1. LaZn contact to SiGe (100): ML-r2SCAN with HSE06 band edges (remark: this method failed a lab check) n-type Schottky barrier 0.3 eV
2. NbH2 contact to 6H-SiC (000-1): ML-r2SCAN with HSE06 band edges (remark: this method failed a lab check) n-type Schottky barrier 1.0 eV
3. ZrW2 contact to AlGaN2 (0001): ML-r2SCAN with HSE06 band edges (remark: this method failed a lab check) n-type Schottky barrier 1.1 eV
4. ErGa3 on Si(111), with segregated Te: ML-r2SCAN with HSE06 band edges (remark: this method failed a lab check; 4f levels left out) n-type Schottky barrier 0.3 eV
5. AuCu contact to N-terminated diamond (100): ML-r2SCAN with HSE06 band edges (remark: this method failed a lab check) n-type Schottky barrier 3.3 eV
6. RuB2 contact to AlAs (001): ML-r2SCAN with HSE06 band edges (remark: this method failed a lab check) n-type Schottky barrier 0.8 eV
7. Er5Si3 contact to SiGe (100): ML-r2SCAN with HSE06 band edges (remark: this method failed a lab check; 4f levels left out) n-type Schottky barrier 0.4 eV
8. ReO3 contact to GaN (10-10): ML-r2SCAN with HSE06 band edges (remark: this method failed a lab check) n-type Schottky barrier 1.2 eV
9. Ni5Ga3 contact to SiGe (100): ML-r2SCAN with HSE06 band edges (remark: this method failed a lab check) n-type Schottky barrier 0.7 eV
10. Hf2Ga3 contact to Si (100), with interfacial In: ML-r2SCAN with HSE06 band edges (remark: this method failed a lab check) n-type Schottky barrier 0.4 eV
11. Au3Cu contact to c-BN (110): ML-r2SCAN with HSE06 band edges (remark: this method failed a lab check) n-type Schottky barrier 2.5 eV
12. ScRh contact to β-Ga2O3 (010): ML-r2SCAN with HSE06 band edges (remark: this method failed a lab check) n-type Schottky barrier 0.0 eV
13. Y3Si5 on ZnO(10-10): ML-r2SCAN with HSE06 band edges (remark: this method failed a lab check) n-type Schottky barrier -0.4 eV
14. MoNi4 on AlGaSb2(001): ML-r2SCAN with HSE06 band edges (remark: this method failed a lab check) n-type Schottky barrier 0.5 eV
15. YPd3 on BeTe(110): ML-r2SCAN with HSE06 band edges (remark: this method failed a lab check) n-type Schottky barrier 1.7 eV